Surrogate-model predictions for real and hypothetical materials (not simulated directly).

Task: estimate the ML-r²SCAN result for SrSnIrO6 [P312].
Answer: Debye temperature θD from the average phonon frequency 676 K

Q: What does ML-r²SCAN give for KNaO4S [No. 159]?
A: The Debye temperature θD from the average phonon frequency is 806 K.

Task: estimate the ML-r²SCAN result for Li4Ca2PdBrN3 [Pm].
Answer: Debye temperature θD from the average phonon frequency 599 K

Task: estimate the ML-r²SCAN result for LaB3O6 [C2/c].
Answer: Debye temperature θD from the average phonon frequency 1152 K

Task: estimate the ML-r²SCAN result for LuSc2P3 [P-3m1].
Answer: Debye temperature θD from the average phonon frequency 432 K

Q: What does ML-r²SCAN give for Li2Nb2S3Se [No. 156]?
A: The Debye temperature θD from the average phonon frequency is 496 K.

Q: What does ML-r²SCAN give for Mo2Zn [No. 64]?
A: The Debye temperature θD from the average phonon frequency is 356 K.

Task: estimate the ML-r²SCAN result for CFe2Lu2Si2 [No. 12].
Answer: Debye temperature θD from the average phonon frequency 535 K

Task: estimate the ML-r²SCAN+U result for CrMgO7P2 [No. 83].
Answer: Debye temperature θD from the average phonon frequency 968 K

Q: What does ML-r²SCAN give for Au2Ba3Ga6Sc4Sr [No. 99]?
A: The Debye temperature θD from the average phonon frequency is 231 K.

Task: estimate the ML-r²SCAN+U result for As2Mg2Mn2O9 [No. 165].
Answer: Debye temperature θD from the average phonon frequency 753 K

Q: What does ML-r²SCAN+rVV10 give for As4Ba4Zr [No. 137]?
A: The Debye temperature θD from the average phonon frequency is 211 K.

Q: What does ML-r²SCAN+rVV10 give for Ga4Mg5Sr [No. 164]?
A: The Debye temperature θD from the average phonon frequency is 299 K.

Q: What does ML-r²SCAN give for AgFHO [No. 19]?
A: The Debye temperature θD from the average phonon frequency is 1120 K.

Q: What does ML-r²SCAN give for FGd3O12Se4 [No. 173]?
A: The Debye temperature θD from the average phonon frequency is 653 K.

Task: estimate the ML-r²SCAN result for BrCa2H3 [No. 164].
Answer: Debye temperature θD from the average phonon frequency 981 K